These calculated values have been blurred a little, so none is exact.

The predicted φ$_{Bn}$ for monolayer MoS2 on Au(111) (remark: this method failed a lab check: a barrier's change between two contacts, against spectra), using approximate r2SCAN+rVV10 with HSE06 band edges, is about 0.78 eV.
For Ag(111) in contact with α-silicon nitride-structured Si$_{3}$N$_{4}$(10$\bar{1}$0), we find the approximate r2SCAN+rVV10 with HSE06 band edges φ$_{Bn}$ to be about 3.85 eV.
The table lists the approximate r2SCAN+rVV10 with HSE06 band edges φ$_{Bn}$ for P4/mmm MnPd(001) on Cmc21 BaMgF4(010) (remark: this method failed a lab check: a barrier's change between two metals on one substrate) as 2.91 eV.
At the approximate r2SCAN+rVV10 with HSE06 band edges level, the φ$_{Bn}$ for MoP$_{2}$(010) on top of ZrGeO$_{4}$(001) (remark: this method failed a lab check: a barrier's change between two metals on one substrate) is 1.58 eV.
This section concerns Ag$_{3}$In/GaAs(110) (remark: this method failed its lab check), whose φ$_{Bn}$ in approximate r2SCAN with HSE06 band edges is about 1.00 eV.
The approximate r2SCAN+rVV10 with HSE06 band edges prediction for the φ$_{Bn}$ of the PdTe$_{2}$/single-layer MoS$_{2}$ junction (remark: this method failed a lab check: a barrier's change between two contacts, against spectra) is about 1.04 eV.
Approximate r2SCAN with HSE06 band edges | Sn/GaN(10$\bar{1}$0) (remark: this method failed its lab check) | φ$_{Bn}$ | about 1.0 eV
The approximate r2SCAN+rVV10 with HSE06 band edges number for the φ$_{Bn}$ of V(110) on top of ZnGeO$_{3}$(0001) (remark: this method failed a lab check: a barrier's change between two metals on one substrate) is about -0.2 eV.
For Au(111) on top of Ho$_{2}$O$_{2}$Se(0001) (remark: this method failed a lab check: a barrier's change between two metals on one substrate; 4f levels left out), the approximate r2SCAN+rVV10 with HSE06 band edges φ$_{Bn}$ is about 1.99 eV.
Approximate r2SCAN+rVV10 with HSE06 band edges | monolayer MoSe2 on Zr(10-10) (remark: the sheet didn't stay whole; this method failed a lab check: a barrier's change between two contacts, against spectra) | φ$_{Bn}$ | about 0.80 eV
In this work, the φ$_{Bn}$ for Eu/ZnTe(001) (remark: this method failed a lab check: a barrier's change between two contacts on one III–V crystal; this method failed a lab check: a barrier's change between two nitrides or other such compounds on Si or Ge) at the approximate r2SCAN with HSE06 band edges level is about 0.80 eV.
Checked the approximate r2SCAN+rVV10 with HSE06 band edges φ$_{Bn}$ for the 1T-TaSe$_{2}$/single-layer PtSe$_{2}$ junction (remark: this method failed a lab check: a barrier's change between two contacts, against spectra) and got about 0.9 eV.
